Machine-learning estimates, not calculations

Q: What does ML-HSE give for the complex formed by a Nb atom occupying a Hf lattice site and a Zr atom occupying a Hf lattice site in m-HfO2?
A: The binding energy (positive if they attract) (Fermi level at the host's own trapped hole's level) is 0 eV.

Task: estimate the ML-estimated HSE result for the complex formed by a Si atom occupying an O lattice site and an O vacancy defect in tetragonal rutile SnO2.
Answer: binding energy (positive if they attract) (between neutral defects) 1.82 eV

Task: estimate the ML-estimated HSE result for the complex formed by a Be atom occupying a Si lattice site and a N vacancy defect in sinoite (Si2N2O).
Answer: binding energy (positive if they attract) (Be_Si(0) + v_N(+1) → Be_Si–v_N(+1)) 3.17 eV

Task: estimate the ML-predicted r²SCAN result for Ru migration by the interstitial mechanism in ZnS (F-43m) (zinc-blende, charge +2).
Answer: migration barrier 1.27 eV